bilayer Zr$_{2}$S by ML-r²SCAN+rVV10 (remark: this method failed a lab check) → work of separation 0.44 J/m²
bilayer ZnSeO$_{3}$(H$_{2}$O) by ML-r²SCAN+rVV10 (remark: this method failed a lab check) → work of separation 0.27 J/m²